# Properties predicted by machine learning for known or invented materials (not simulated directly)

ML-HSE06 + SOC run on InP/In0.125Al0.875As on In0.625Al0.375As(001) (remark: this method failed a lab check) finished: VBO (first layer − the second layer) = -0.12 eV
ML-HSE06 run on O6SrTaV (space group P2_1/c) finished: high-frequency dielectric constant = 3.88
ML-r²SCAN+rVV10 run on amorphous Sb62La38 oxynitride with 16% N (remark: a learned potential made the glass) finished: elastic modulus = 60 GPa
an ML model of a learned potential run on amorphous La50Ge43Y7 oxynitride with 32% N finished: volumetric mass density = 5.39 g cm⁻³
ML-r2SCAN run on AlGa8Nb14Rh32Si7Ta2 (space group R-3m) finished: ΔH_f = -0.72 eV atom⁻¹
ML-r2SCAN run on AgBaGaO4Sr (space group P-31m), (10-10) surface plane finished: IP = 4.07 eV
ML-r²SCAN+rVV10 run on tetragonal CuAu(001) on tetragonal AgYTe2(001) (remark: this method failed a lab check) finished: ideal work of separation = 1.50 J m-2
ML-HSE06 run on glassy Si0.77Ta0.13La0.1Ox (remark: a learned potential made the glass) finished: predicted E_g (with band tails) = 5.49 eV
ML-r²SCAN+rVV10 with HSE06 band edges run on Mg2SeTe (space group Cm), F dopant on a Se site (FSe) (remark: further charges may be stable) finished: acceptor ionization energy (0/-) = 2.39 eV
ML-r2SCAN run on Ba8Ca3Si16Sr21 (space group P2/m) finished: static k value = 29.1
ML-r²SCAN with HSE06 band edges run on orthorhombic perovskite strontium hafnate (space group Pnma), Al dopant on a Hf site (AlHf) (remark: further charges may be stable) finished: acceptor ionization energy (0/-) = 1.12 eV
ML-r2SCAN run on interface between ZrBi and SiGe(110) finished: interfacial energy per unit area (γ_int) = 0.34 J m-2
ML-r2SCAN run on InO7Sn3 (space group P-1) finished: shear modulus = 71 GPa
ML-r2SCAN run on Ti7Sn3O20 (space group Cmmm) finished: high-frequency dielectric constant = 5.90
ML-HSE06 run on Cs3OI (space group P63/mmc) finished: high-frequency dielectric constant = 3.18
ML-r2SCAN run on glassy Si0.88Sr0.12Ox (remark: a learned potential made the glass) finished: low-frequency dielectric constant = 5.09